Wherever a method is named below, the value is a machine-learned estimate of what it would give, not a calculation or measurement. Some random noise has been added.

Result for HfGe on Si(111) with the N interstitial at the interface (remark: an idealized interface), ML-estimated r2SCAN level, segregation energy (best interface site versus semiconductor bulk, negative values favour pile-up): about -1.99 eV.
Note on the Na interstitial where a-Al₀.₅Ca₀.₅O₀.₉₁N₀.₂₃ meets Si₃Ge(001) (remark: an idealized interface; a learned potential made the glass): segregation energy (minimum dopant energy over interface sites minus its energy within the semiconductor) with ML-estimated r2SCAN is about -1.95 eV.
Density functional theory with ML-estimated HSE06 puts the binding energy Eb for neutral defects (energy cost of separating the pair) for S replacing Te complexed with the vanadium interstitial in cubic ZnTe (No. 216) at 0.29 eV.
ML-estimated r2SCAN puts the relaxed separation work (lower of the values for leaving the impurity on the film or on the substrate) for a film of Cd(0001) on B-terminated aluminium diboride-structured AlB₂(0001) with 1.8e14 atoms/cm² of Cl at the interface (remark: not checked against measurements) at about 1.1 J/m².
The entry for a layer of Ga(010) on a substrate of fluorite-structured NiSi₂(110) with an amount of O equivalent to 3/4 ML sandwiched between them (remark: not checked against measurements) records the ML-estimated r2SCAN relaxed work of adhesion as about 0.8 J/m².
ML-estimated HSE06 predicts the Eb for neutral pair from neutral constituents (positive = bound) for the P-Nb pair (P(Si)–Nb(Si)) in zincblende Si0.5Ge0.5 (compositionally ordered alloy) to be 0.8 eV.
Note on one Sn atom in place of a host Si atom at the interface of Si(110) with an overlayer of SrGe (remark: an idealized interface): segregation energy (negative when the best interface site is more stable than a site inside the semiconductor) with ML-estimated r2SCAN is -0.64 eV.
For reference, the ML-estimated HSE06 binding energy (positive if they attract) (between neutral defects) for Bi on Ge's site next to interstitial Ru in diamond-cubic Ge (Fd-3m) is about 0.29 eV.
Within the ML-estimated r2SCAN approximation, the energy of segregation (dopant at the optimal interface site minus dopant in the semiconductor) for an interface between Sn and SiGe(110) containing a single In atom replacing Si (remark: an idealized interface) takes the value -1.1 eV.
Based on ML-estimated r2SCAN+rVV10, the interfacial work of separation (both surfaces relaxed, impurity retained by the one that binds it more strongly) for V-terminated A15-structured V₃Si(001) covered first with 2.3e14 B atoms per square centimetre and then with W(110) (remark: this method has passed no lab check, and failed one on pairs that react) is estimated at 5.2 J/m².
This section concerns Sc substituting for Mg next to N substituting for O (Sc_{Mg}–N_{O}) in magnesium oxide (MgO), whose pair binding energy (positive if bound) for neutral pair from neutral constituents in ML-estimated HSE06 is 4.68 eV.
Going by ML-estimated r2SCAN+rVV10, the interfacial work of separation for the TiN(001)/TaN(101̄1) (ε-TaN type) stack with an amount of C equivalent to 0.17 ML between the layers (remark: this method has passed no lab check, and failed one on pairs that react) should be 2.5 J/m².
